Formula & Symmetry & Functional & Refractive index at long wavelengths \\
\hline
CuCd$_3$O$_4$ & P$\bar{4}$m2 & ML-r2SCAN+U shifted to the HSE06 gap & 2.3 \\
NaLi$_2$InCl$_6$ & R$\bar{3}$ & ML-r2SCAN+rVV10 shifted to the HSE06 gap & 1.7 \\
Dy(OH)2I & P21/m & ML-r2SCAN+rVV10 shifted to the HSE06 gap & 2.0 \\
Sn$_4$HgGe$_4$As$_8$ & P4$_3$2$_1$2 & ML-r2SCAN+rVV10 shifted to the HSE06 gap & 4.3 \\
BaVF$_5$ & C2/c & ML-r2SCAN+U shifted to the HSE06 gap & 1.45 \\
Na2HgInF8 & P-1 & ML-r2SCAN shifted to the HSE06 gap & 1.6 \\
SrB12C2 & Imma & ML-r2SCAN shifted to the HSE06 gap & 2.7 \\
C$_8$H$_{20}$I$_4$N$_2$Pb & P2$_1$/c & ML-r2SCAN+rVV10 shifted to the HSE06 gap & 2.0 \\